Nb(110) on ZrSi2(001) (C49 structure) by ML-r2SCAN+rVV10 (remark: this method failed a lab check) → ideal work of separation 3.94 J/m²
TiN(001)/TaB(101) by ML-r2SCAN+rVV10 (remark: this method failed a lab check) → ideal work of separation 2.51 J/m²
CuPd(110)/SrMoO$_3$(110) by ML-r2SCAN+rVV10 (remark: this method failed a lab check) → ideal work of separation 1.76 J/m²
Al(111) on ZrSiO4(100) (zircon structure) by ML-r2SCAN+rVV10 (remark: this method failed a lab check) → ideal work of separation 0.81 J/m²
Tl(0001)/β-gallia-type Ga$_2$O$_3$(010) by ML-r2SCAN+rVV10 (remark: this method failed a lab check) → ideal work of separation 0.96 J/m²
Cr(110)/CoSi$_2$(111) by ML-r2SCAN+rVV10 (remark: this method failed a lab check) → ideal work of separation 4.09 J/m²
Pd(001)/V-ended SrVO$_3$(001) by ML-r2SCAN+rVV10 (remark: this method failed a lab check) → ideal work of separation 1.64 J/m²
Ni(111) on LaScO3(100) (orthorhombic perovskite structure) by ML-r2SCAN+rVV10 (remark: this method failed a lab check) → ideal work of separation 1.58 J/m²
Ru(0001) on WSi-ended W5Si3(110) (W5Si3 structure) by ML-r2SCAN+rVV10 (remark: this method failed a lab check) → ideal work of separation 5.33 J/m²
Al(111)/N-ended Ti$_3$AlN(111) by ML-r2SCAN+rVV10 (remark: this method failed a lab check) → ideal work of separation 2.67 J/m²
Nb(110)/N-ended tungsten carbide-type TaN(10$\bar{1}$2) by ML-r2SCAN+rVV10 (remark: this method failed a lab check) → ideal work of separation 4.01 J/m²
Cu$_3$Au(111)/HfSi(210) by ML-r2SCAN+rVV10 (remark: this method failed a lab check) → ideal work of separation 2.84 J/m²
Zn(0001) on BaO-ended BaTiO3(001) (cubic perovskite structure) by ML-r2SCAN+rVV10 (remark: this method failed a lab check) → ideal work of separation 0.65 J/m²
Ta(110)/TaB(101) by ML-r2SCAN+rVV10 (remark: this method failed a lab check) → ideal work of separation 4.90 J/m²
TiN(001) on WSi2(110) (molybdenum disilicide structure) by ML-r2SCAN+rVV10 (remark: this method failed a lab check) → ideal work of separation 2.14 J/m²
Pt3Sn(111) on NiSi(111) (MnP structure) by ML-r2SCAN+rVV10 (remark: this method failed a lab check) → ideal work of separation 3.17 J/m²